Estimates, from a fitted model

For each compound: ML-estimated lattice constant a [Å]; ML-estimated formation enthalpy [eV atom⁻¹]; ML-estimated bulk modulus [GPa]; ML-estimated Debye temperature [kelvin]
CuAl₀.₁₆Ga₀.₈₄Te₂ (I4̄2d): 6.052, -0.38, 52, 227
Mn₂Sb₂S₅ (P3̄m1): 4.783, -0.62, 35, 225
LiSm₃Ir (Pm3̄m): 9.91, -0.37, 52, 179
CdH₄N₂ (I4₁/acd): 9.48, -0.15, 34, 325
K₄TiS₄O₁₆ (I4₁/a): 9.47, -2.0, 28, 320
DyInCo₄ (P6/mmm): 5.383, -0.24, 130, 314
Lu₂(CO₃)₃ (I2₁3): 8.69, -2.4, 70, 348
Rb₀.₇₄Cs₀.₂₆MnSb (P4/nmm): 4.730, -0.43, 23, 172
RbZn4N3 (P4/mmm): 4.200, -0.11, 80, 344
NdPbTe (P6₃mc): 4.572, -1.2, 52, 179
Ti3Al0.9Cu0.2C1.8 (P63/mmc): 3.009, -0.8, 170, 725
Be₂WCl₆ (P4₂/mnm): 7.78, -1.4, 19, 189
DySi2Mo2 (I4/mmm): 4.372, -0.59, 150, 404
K2Ti3OF12 (R-3m): 6.99, -3.5, 38, 330
N2In (P63/mmc): 3.889, 0.34, 150, 433
TbSbAu (P63/mmc): 4.544, -0.9, 80, 224